Approximate values from a learned model for possibly hypothetical materials (not first-principles results)

ML-r2SCAN with HSE06's shift predicts that a-Ge₂₂As₂₅Si₂₈Te₂₅ (remark: a learned potential made the glass; this method failed a lab check) has a predicted band gap energy by the Tauc method of 0.70 eV.
ML-HSE06 gives Cs2Ba2SrO4 [P3m1] an ε_∞ of 3.40.
ML-r2SCAN gives CoPt₂Zn₈ [Immm] an orientation-averaged linear expansion coefficient α(300 K) of 15.4 ×10⁻⁶ K⁻¹.
ML-r2SCAN+rVV10 predicts that a-Sb₁₇Se₈₁Te₂ (remark: a learned potential made the glass) has a formation energy E_f of 0.00 eV/atom.
ML-r2SCAN+rVV10 predicts that Y6SbAs2Se3 [C2/m] has a predicted VBM–CBM gap of 0.00 eV.
ML-r2SCAN+rVV10 gives amorphous 76.5HfO₂–21.4SiO₂–2B₂O₃ (mol%) (remark: a learned potential made the glass) a formation energy E_f of -3.50 eV/atom.
ML-r2SCAN+rVV10 with HSE06 band edges predicts that P42/mnm MgF2(110) on R-3m KLaO2(10-14), fit 2 has a valence-band edge of MgF₂ above that of KLaO₂ of -4.96 eV.
ML-r2SCAN+rVV10 predicts that rhombohedral CuGaO₂(011̄2)/cubic MgRh₂O₄(100) (remark: this method failed a lab check) has a work of separation of 1.80 J/m².